Estimates for ideal, clean interfaces

With surrogate r²SCAN+rVV10, we obtain for a P6₄22 TaSi₂ (101̄0)/Fm3̄m Pt (111) stack a work of separation W_sep of 4.68 J/m². Calculations on a Pmmn Cu₃Al (021)/I4/mcm Zr₂Ni (211) stack with surrogate r²SCAN+rVV10 yield a work of separation W_sep of 3.58 J/m². With surrogate r²SCAN+rVV10, we obtain for a Fm3̄m TbAs (100)/Pa3̄ PdSb₂ (100) stack a work of separation W_sep of 0.86 J/m². With surrogate r²SCAN+rVV10, we obtain for a Pnma Nb₂C (100)/Cmcm Nb₂B₃ (010) stack a work of separation W_sep of 4.63 J/m². Calculations on a F4̄3m AlP (100)/F4̄3m GaAs (100) stack with surrogate r²SCAN+rVV10 yield a work of separation W_sep of 2.3 J/m². With surrogate r²SCAN+rVV10, we obtain for an Im3̄m Cs (100)/F4̄3m ScAuSn (100) stack (remark: this method failed a lab check: work of separation) a work of separation W_sep of 0.99 J/m². Calculations on an I4₁/amd Mg₂NF (001)/Fm3̄m BaS (100) stack with surrogate r²SCAN+rVV10 yield a work of separation W_sep of 0.59 J/m². With surrogate r²SCAN+rVV10, we obtain for Fm-3m Ba2MgWO6(100) on Cmc21 SrBi2Ta2O9(100) a work of separation W_sep of 1.62 J/m². Calculations on a P4/mmm TiAlN₂ (110) [rock salt (100)]/I4/mmm VNi₃ (101) stack with surrogate r²SCAN+rVV10 yield a work of separation W_sep of 2.89 J/m². With surrogate r²SCAN+rVV10, we obtain for a Fm3̄m La (111)/Cmcm Nb₂B₃ (111) stack a work of separation W_sep of 3.07 J/m². With surrogate r²SCAN+rVV10, we obtain for a P6₃mc InN (0001)A/R3m InSe (0001) stack a work of separation W_sep of 0.56 J/m². Calculations on an Im3̄m Ta (110)/P3̄m1 ZrSe₂ (0001) stack with surrogate r²SCAN+rVV10 (remark: this method failed a lab check: work of separation) yield a work of separation W_sep of 1.9 J/m². With surrogate r²SCAN+rVV10, we obtain for a Pnma Co₂Si (001)/R3̄c GaF₃ (101̄4) stack (remark: this method failed a lab check: work of separation) a work of separation W_sep of 1.1 J/m². With surrogate r²SCAN+rVV10, we obtain for a C2/m TaSb₂ (001)/F4̄3m ZnS (110) stack (remark: this method failed a lab check: work of separation) a work of separation W_sep of 1.61 J/m². With surrogate r²SCAN+rVV10, we obtain for P63/mmc Hf(10-10) on P21/c Ba3P14(010) (remark: this method failed a lab check: work of separation) a work of separation W_sep of 3.38 J/m². With surrogate r²SCAN+rVV10, we obtain for a F4̄3m AlP (110)/Pnma LaCrO₃ (100) stack a work of separation W_sep of 2.3 J/m². With surrogate r²SCAN+rVV10, we obtain for the interface between TiN (001) and rhombohedral trifluoride-structured AlF₃ (101̄0) (remark: this method failed a lab check: a work of adhesion's change between two substrates) a work of separation W_sep of 0.45 J/m². Calculations on C2/m Ni3Sn4(001) on R-3m TlSbTe2(01-12) with surrogate r²SCAN+rVV10 (remark: this method failed a lab check: work of separation) yield a work of separation W_sep of 0.94 J/m². With surrogate r²SCAN+rVV10, we obtain for a Fm3̄m PaN (100)/Pmc2₁ ScAlN₂ (010) [wurtzite (10-10)] stack (remark: this method failed a lab check: work of separation) a work of separation W_sep of 1.65 J/m². With surrogate r²SCAN+rVV10, we obtain for a P6₃/mmc Ta₃AlC₂ (0001)/Cmce Ga (111) stack a work of separation W_sep of 3.54 J/m². With surrogate r²SCAN+rVV10, we obtain for the interface between V (110) and γ-LiAlO2-structured LiAlO₂ (100) (remark: this method failed a lab check: a work of adhesion's change between two substrates) a work of separation W_sep of 0.87 J/m². Calculations on the interface between Rh (001) and Ga₂O₃ (0001) (corundum type) with surrogate r²SCAN+rVV10 (remark: this method failed a lab check: a work of adhesion's change between two substrates) yield a work of separation W_sep of 1.54 J/m². Calculations on P63/mmc Zr(10-10) on R-3m KNdS2(0001) with surrogate r²SCAN+rVV10 (remark: this method failed a lab check: work of separation) yield a work of separation W_sep of 0.4 J/m². Calculations on Pm-3m TiRu(111) on Pmn21 Ag3AsS4(010) with surrogate r²SCAN+rVV10 (remark: this method failed a lab check: work of separation) yield a work of separation W_sep of 2.97 J/m². Calculations on P-3m1 PtSe2(0001) on Fm-3m Cs2SnCl6(111) with surrogate r²SCAN+rVV10 (remark: this method failed a lab check: work of separation) yield a work of separation W_sep of 0.3 J/m². Calculations on P21/m Ir4Si5(100) on Fm-3m Ir(111) with surrogate r²SCAN+rVV10 yield a work of separation W_sep of 3.71 J/m². With surrogate r²SCAN+rVV10, we obtain for a P6₃/mmc Ti₂AlC (0001)/Pm3̄m RuAl (100) stack a work of separation W_sep of 5.76 J/m². Calculations on the interface between Ti (0001) and TiO₂ (110) (brookite type) with surrogate r²SCAN+rVV10 (remark: this method failed a lab check: a work of adhesion's change between two substrates) yield a work of separation W_sep of 3.64 J/m². Calculations on an I4/mmm ZrH₂ (101)/I4/mmm KrF₂ (112) stack with surrogate r²SCAN+rVV10 (remark: this method failed a lab check: work of separation) yield a work of separation W_sep of 5.58 J/m². With surrogate r²SCAN+rVV10, we obtain for an I4/mmm In (110)/I4/mmm Bi₂O₂Se (103) stack (remark: this method failed a lab check: work of separation) a work of separation W_sep of 0.65 J/m². Calculations on a Fm3̄m Ni (111)/Pm3̄m HoHg (110) stack with surrogate r²SCAN+rVV10 yield a work of separation W_sep of 3.12 J/m². With surrogate r²SCAN+rVV10, we obtain for a Pm3̄m Pd₃Sn (100)/Fm3̄m Pt (111) stack a work of separation W_sep of 3.62 J/m².